Predictions of a model fitted to DFT for known or invented materials (not calculations)

| Compound | Symmetry | Case | Theory | Remark | Result |
|---|---|---|---|---|---|
| amorphous 58.9Nb2O5–28Ta2O5–13.1WO3 (mol%) | - | - | ML-r2SCAN+rVV10 | a learned potential made the glass | density 5.11 g/cm³ |
| Na5PO5 | Pbcm, no. 57 | (100) surface, from the bulk band edges | ML-r2SCAN | - | ionization potential 3.77 eV |
| Au(111) on NiSi(011) (MnP structure) | - | - | ML-r2SCAN+rVV10 | this method failed a lab check | work of separation 2.49 J/m² |
| RhGeTe | I4mm, no. 107 | - | ML-r2SCAN | - | formation energy -0.35 eV per atom |
| cubic BeSe(110) with a hexagonal MoC(10-10) overlayer | - | - | ML-r2SCAN+rVV10 with HSE06 band edges | this method failed a lab check | electron barrier 1.32 eV |
| 1L-SnS on a NbS2 electrode | - | - | ML-r2SCAN+rVV10 | - | unrelaxed work of separation 0.49 J/m² |
| Ti17Mn7Nb10Ge2B14 | P1, no. 1 | (1-10) surface | ML-PBEsol | - | surface energy 2.99 J/m² |
| Sr3Ga13CuNi3Pd20 | R3m, no. 160 | - | ML-r2SCAN | without LO-TO splitting | highest zone-center phonon frequency 254 cm⁻¹ |